Estimated by a model fitted to DFT

1. monoclinic ZrO2, Ga on Zr's site next to a vacancy of Zr: ML-predicted HSE06 (remark: shallow levels aren't counted) ε(-3/-5) − E_V 2.34 eV
2. diamond cubic Si (Fd-3m), P on Si's site next to interstitial H: estimated HSE06 binding energy (positive if they attract) (P_Si(+1) + H_i(+1) → P_Si–H_i(+2)) -0.48 eV
3. zinc-blende InP, interstitial Cl beside substitutional As on the In sublattice: ML-estimated HSE06 (remark: shallow levels aren't counted) thermodynamic +1/-1 level above the valence band 1.06 eV
4. 4H-SiC, B atom occupying a Si site next to Pd in place of one Si atom: surrogate HSE06 binding energy for B_Si(0) + Pd_Si(0) → B_Si–Pd_Si(0) 0.68 eV
5. ferroelectric orthorhombic HfO2, complex of substitutional Ca on the Hf sublattice and a Na atom occupying a Hf site: surrogate HSE06 neutral complex dissociation energy 1.11 eV
6. alpha-quartz SiO2, nearest-neighbor pair of a fluorine interstitial and barium substituting for silicon: ML-predicted HSE06 association energy for Ba_Si(-2) + F_i(-1) → Ba_Si–F_i(-3) -0.48 eV
7. ZnSe, Mn_Zn-V_Zn pair, q = +1, zinc-blende: ML-estimated r2SCAN migration barrier 1.67 eV
8. θ-Al2O3, Br_O-Y_Al pair: ML-predicted HSE06 (remark: shallow levels aren't counted) +2/+1 level, VBM-referenced 0.34 eV
9. wurtzite ZnO, I_O substitution paired with Mg at a Zn site: ML-predicted HSE06 binding energy associated with I_O(+1) + Mg_Zn(0) → I_O–Mg_Zn(+1) 0.01 eV
10. hexagonal GaN, interstitial H next to interstitial O: ML-estimated HSE06 (remark: shallow levels aren't counted) energy of the +1/-1 transition below the conduction band bottom 1.17 eV
11. anatase TiO2, C on Ti's site next to S on O's site: ML-predicted HSE06 (remark: shallow levels aren't counted) position of the +2/0 level above the VBM 2.48 eV
12. C (Fd-3m), migration of interstitial Pd, diamond-cubic, charge +1: ML-predicted r2SCAN migration energy 2.37 eV
13. wurtzite AlN, complex of Mg substituting for Al and substitutional Mn on the Al sublattice: ML-predicted HSE06 binding energy of the complex formed via Mg_Al(-1) + Mn_Al(-1) → Mg_Al–Mn_Al(-2) -0.56 eV
14. rutile SnO2, P on Sn's site next to interstitial Co: ML-predicted HSE06 binding energy of the complex formed via P_Sn(+1) + Co_i(+3) → P_Sn–Co_i(+4) -0.25 eV
15. Hf0.5Zr0.5O2 in hafnia's polar orthorhombic form, with Hf and Zr in alternate (001) planes, B_Zr-Ge_Hf pair: ML-estimated HSE06 neutral binding energy 0.53 eV